# Properties predicted by machine learning for real and hypothetical materials

| formula | theory | remark | VBO (film relative to the substrate) [eV] |
|---|---|---|---|
| Ge₃N₄(101̄0)/SrTiO₃(110) heterostructure | ML-r²SCAN+rVV10 with HSE06 band edges | - | 1.45 |
| P-6m2 GaSe(0001) on P-6m2 InSe(0001) | ML-r²SCAN+rVV10 with HSE06 band edges | - | 0.19 |
| MgO(100)/NaLuS₂(101̄1) heterostructure | ML-r²SCAN+rVV10 with HSE06 band edges | - | -0.65 |
| BaZnO₂(101̄0)/ScAlCO(011̄2) heterostructure | ML-r²SCAN+rVV10 with HSE06 band edges | - | -3.07 |
| cubic BN(110)/Ba₄Sb₂O(001) heterostructure, lattice match 2 | ML-r²SCAN+rVV10 with HSE06 band edges | - | -3.66 |
| SnO₂(100)/SiC(111)A [F4̄3m] heterostructure, lattice match 2 | ML-r²SCAN+rVV10 with HSE06 band edges | - | -1.91 |
| orthorhombic BaTiO₃(100)/CuBSe₂(110) heterostructure | ML-r²SCAN+rVV10 with HSE06 band edges | - | -1.48 |
| TlSbTe₂(101̄4)/trigonal SiO₂(101̄0) heterostructure | ML-r²SCAN+rVV10 with HSE06 band edges | - | 4.16 |
| MgCN₂(011̄2)/CsAu(100) heterostructure | ML-r²SCAN+rVV10 with HSE06 band edges | - | -1.21 |
| Fd-3m Bi2Sn2O7(110) on R-3m MgAl2Se4(0001) | ML-r²SCAN+rVV10 with HSE06 band edges | - | -1.47 |
| Na₃OCl(100)/BeO(101̄0) heterostructure, lattice match 2 | ML-r²SCAN+rVV10 with HSE06 band edges | - | 1.37 |
| LiI(100)/CaTiO₃(100) heterostructure | ML-r²SCAN+rVV10 with HSE06 band edges | - | 1.74 |
| Y₂O₃(110)/KErTe₂(101̄4) heterostructure | ML-r²SCAN+rVV10 with HSE06 band edges | 4f levels left out | -3.01 |
| CaAgP(101̄0)/trigonal Pr₂O₃(0001) heterostructure | ML-r²SCAN+rVV10 with HSE06 band edges | 4f levels left out | 3.54 |
| BaTe(100)/CuAlS₂(101) heterostructure | ML-r²SCAN+rVV10 with HSE06 band edges | - | 0.44 |
| Th₂N₂Te(101)/CaIn₂P₂(0001) heterostructure | ML-r²SCAN+rVV10 with HSE06 band edges | - | -0.64 |
| RuP₂(010)/Ba₂PCl(0001) heterostructure | ML-r²SCAN+rVV10 with HSE06 band edges | - | -0.61 |
| SrO₂(001)/trigonal SiO₂(101̄1) heterostructure, lattice match 2 | ML-r²SCAN+rVV10 with HSE06 band edges | - | 2.22 |
| Mg₃P₂O₈(011)/GaSb(100) heterostructure | ML-r²SCAN+rVV10 with HSE06 band edges | - | -4.97 |
| CdTe(110)/Ba₂HfS₄(001) heterostructure | ML-r²SCAN+rVV10 with HSE06 band edges | - | 0.65 |
| SrH₂(011)/cubic C(110) heterostructure | ML-r²SCAN+rVV10 with HSE06 band edges | - | -0.57 |
| Ba₅Ta₄O₁₅(0001)/Nb₂O₅(100) heterostructure | ML-r²SCAN+rVV10 with HSE06 band edges | - | 0.81 |
| hexagonal Si₃N₄(101̄0)/InP(111)B heterostructure | ML-r²SCAN+rVV10 with HSE06 band edges | - | -1.23 |
| Sr₂Nb₂O₇(010)/CdP₂(100) heterostructure | ML-r²SCAN+rVV10 with HSE06 band edges | - | -3.11 |